# ML estimates for real and hypothetical materials

We ran ML-DFT-HSE06 on a (101)-oriented CuRbO surface (I4/mmm) (from the bulk band edges) and found that its ionisation energy is 2.9 eV.
We ran ML-DFT-r2SCAN on Bi2UO6 (Immm) and found that its predicted band gap is 1.5 eV.
When a (0001)-oriented NbCs$_2$F$_6$ surface (P$\bar{3}$m1) (from the bulk band edges) is calculated with ML-DFT-HSE06, the ionisation energy is 3.8 eV.
When TaTlS (R$\bar{3}$m) is calculated with ML-vdW-DF3-opt2, the formation energy from the elements is -0.6 eV per atom.
When Ni$_{20}$H$_{18}$P$_2$O$_6$ (P$\bar{1}$) is calculated with ML-DFT-HSE06, the predicted band gap is 0.1 eV.
When Cd2SnSe4 (I-42m) is calculated with ML-DFT-r2SCAN, the lattice contribution to the thermal conductivity at 300 K (directional average, single isotope per element, r2SCAN + BTE) is 2.9 W/m·K.
We ran ML-DFT-r2SCAN on a neutral vacant O site (VO) in strontium yttrium oxide (SrY$_2$O$_4$) (Cmcm) (O-rich) and found that its energy of formation is 6.9 eV.
We ran ML-DFT-r2SCAN on a (10$\bar{1}$4)-oriented GaPd$_2$Ba surface (R$\bar{3}$m) and found that its work function φ is 3.0 eV.
When hafnium nitride (100)/ML platinum ditelluride is calculated with ML-r2SCAN+rVV10 with HSE06 band edges (remark: this method failed a lab check), the n-type Schottky barrier height is 0.7 eV.
We ran ML-DFT-r2SCAN on amorphous SiO$_2$/HfO$_2$ with a mixed-oxide dipole layer (75% Ba, 25% Al) (remark: a learned potential made the glass; this method failed a lab check; the HfO2 is largely crystalline) and found that its ΔVt is -1.08 V.
When Mn5AuS8 (F-43m) is calculated with ML-DFT-r2SCAN, the ω$_p$ is 2.0 eV.
When Ga$_5$NbSe$_8$ (P$\bar{4}$2m) (T = 300 K) is calculated with ML-DFT-r2SCAN, the isotopically pure lattice thermal conductivity is 6 W/m·K.